Estimates, from a fitted model

# ML-estimated Young modulus [GPa]; ML-estimated Debye temperature θ_D [K]; ML-estimated thermal conductivity [W/m·K]; ML-estimated energy of formation [eV/atom]; ML-estimated bulk modulus B [gigapascals]
yttrium gadolinium aluminum germanide (Y₀.₃Gd₀.₇AlGe) 125, 341, 14.2, -0.71, 80
manganese copper germanide (MnCu₂Ge) 86, 261, 23.5, -0.07, 110
CoLiSbO₄ 151, 486, 3.89, -1.77, 123
chromium indium copper oxide (Cr₂InCuO₈) 73, 349, 2.65, -1.58, 66
In2O 55, 215, 14.2, -0.89, 45.0
Ta2Se5 59, 187, 2.18, -0.78, 42.9
MoSn2 166, 307, 6.6, -0.05, 117
Pd₀.₅₉V₀.₄₁ intermetallic 206, 353, 17.2, -0.19, 188
Er₀.₆₆₇Y₀.₆₄₀₃Ho₀.₀₂₆₇Lu₀.₆₆₇Si₂O₇ 176, 499, 3.94, -3.56, 160
vanadium copper carbide (V₀.₃Cu₀.₇C₀.₈₈) 162, 427, 13.8, 0.26, 124
gallium cobalt antimonide (GaCo₃Sb) 178, 355, 13.4, -0.20, 158
Ta₀.₃₃Fe₀.₂₂Al₀.₄₃₆₅Nb₀.₀₁₃₅ intermetallic 266, 421, 7.0, -0.35, 185
NbSbIr2O8 248, 471, 9.2, -1.62, 235
lithium strontium oxide (LiSr₂O₄) 99, 382, 1.62, -2.30, 80
zirconium niobium nitride (Zr₀.₇₁Nb₀.₂₉N) 393, 586, 36.6, -1.74, 256
TbCd₁₂ intermetallic 73, 205, 37.6, -0.12, 57
KInPbS2O9 61, 305, 1.55, -1.74, 43.1
Ti₃Si₀.₃Ge₀.₇C₂ 317, 730, 33.2, -0.90, 178
Ag₈Cu₅ intermetallic 98, 257, 323, 0.04, 118
Tb0.03Dy0.97 61, 181, 8.3, -0.06, 41.2
TiEu₂LiNa₃O₇ 133, 428, 2.66, -2.83, 95
Tl₂(MnSn)₃ intermetallic (P1̄, #2) 64, 192, 6.3, -0.03, 46.8
tantalum niobium carbide (Ta₀.₉Nb₀.₁C) 514, 608, 46.0, -0.74, 344
europium holmium tantalum boride (Eu₁.₂Ho₀.₈TaB₄) 232, 412, 6.5, -0.60, 133